ML estimates for possibly hypothetical materials:

Formula & Space group & Method & Bare plasma frequency ωpl [eV] \\
\hline
tetragonal CoZr2B6 & No. 119 & ML-r²SCAN & 2.86 \\